Properties predicted by machine learning for real and hypothetical materials (not calculations):

ML-DFT (r2SCAN) run on SrSnO3 (strontium stannate) (Pnma, no. 62), neutral vacant O site, at the O-rich extreme finished: ΔE_f without atomic relaxation = 4.95 eV
ML-DFT (r2SCAN) run on NiMn2S4 (C2/m, no. 12), neutral vacant Ni site, at the Ni-rich extreme finished: ΔE_f without atomic relaxation = 0.97 eV
ML-DFT (r2SCAN) run on Ta2Al (P4_2/mnm, no. 136), neutral vacant Al site, at the Al-rich extreme finished: ΔE_f without atomic relaxation = 3.70 eV
ML-DFT (r2SCAN) run on Ca2DyNbO6 (P2_1/c, no. 14), neutral vacant Nb site, at the Nb-rich extreme finished: ΔE_f without atomic relaxation = 19.4 eV
ML-DFT (r2SCAN) run on Co3Al2Ge (P6_3/mmc, no. 194), neutral vacant Ge site, at the Ge-rich extreme finished: ΔE_f without atomic relaxation = 2.75 eV
ML-DFT (r2SCAN) run on Ge8PdSe8 (Fm-3m, no. 225), neutral vacant Pd site, at the Pd-rich extreme finished: ΔE_f without atomic relaxation = 2.02 eV
ML-DFT (r2SCAN) run on V6SnSb (Pm-3, no. 200), neutral vacant vanadium site, at the V-rich extreme finished: ΔE_f without atomic relaxation = 2.06 eV
ML-r2SCAN+U run on MnCO3 (manganese carbonate) (R-3c, no. 167), neutral vacant C site, at the C-rich extreme finished: ΔE_f without atomic relaxation = 10.1 eV